Estimated by a model fitted to DFT

Q: What does surrogate r2SCAN+rVV10 give for a Fm3̄m SrF₂ (111)/Fm3̄m NaH (100) junction?
A: The work of separation is 0.4 J/m².